Rough figures, taken from calculations and perturbed at random

* α-quartz SiO2 (P3221), defect pair of a Sn atom occupying a Si lattice site and an interstitial Cu atom: approximate DFT-HSE06 binding energy (EF at midgap, isolated defects minus complex) 0.22 eV
* C (Fd-3m), Ni migration by the interstitial mechanism, diamond-cubic, charge 0: approximate DFT-r2SCAN migration barrier in all three dimensions 0.24 eV
* 3C-SiC (F-43m), defect pair of a P atom occupying a Si lattice site and a vacant C site: approximate DFT-HSE06 trap level Et − Ev (2+/+) 1.55 eV
* 2H-WSe2, defect pair of a Nb atom occupying a W lattice site and a vacant W site: approximate DFT-HSE06 binding energy ((Nb_W-Va_W)²⁻ from Nb_W⁻ + Va_W⁻, isolated defects minus complex) 0.14 eV
* ordered crystalline InGaZnO4, Ta interstitial migration, charge state +5: approximate DFT-r2SCAN (remark: The r2SCAN search in the smaller supercell gave a path whose top lies 0.4 eV above this path's highest saddle in that same cell; In r2SCAN a form with the displaced host atom further from the guest, or the host further rearranged, lies up to 1.2 eV below the lowest compact form) migration energy along [0 1 0] 1.22 eV
* monoclinic ZrO2 (P21/c), Sc on Zr's site next to Ti on Zr's site: approximate DFT-HSE06 binding energy ((Sc_Zr-Ti_Zr)⁻ from Sc_Zr⁻ + Ti_Zr⁰, isolated defects minus complex) 0.35 eV
* GaP, defect pair of a S atom occupying a P lattice site and an interstitial H atom: approximate DFT-HSE06 trap level Et − Ev (2+/0) 0.9 eV
* HfZrO4 (Pc), defect pair of a Ga atom occupying a Hf lattice site and a Mg atom occupying a Hf lattice site, chemically ordered alloy: approximate DFT-HSE06 (remark: the host may rearrange around Ga_Hf–Mg_Hf(-1)) trap level Et − Ev (-/3-) 1.58 eV
* wurtzite GaN (P63mc), Si on Ga's site next to a vacancy of Ga: approximate DFT-HSE06 trap level Et − Ev (+/0) 0.83 eV
* θ-Al2O3 (C2/m), vacancy of O next to interstitial H: approximate DFT-HSE06 binding energy ((Va_O-H_i)⁻ from Va_O⁰ + H_i⁻, isolated defects minus complex) 0.35 eV
* hexagonal La2O3, P interstitial migration, charge state -1: approximate DFT-r2SCAN energy barrier for migration within the (0 0 1) plane 1.19 eV
* zinc-blende BN, Ag interstitial migration, charge state 0, unpaired electrons: 1: approximate DFT-r2SCAN migration barrier in all three dimensions 3.31 eV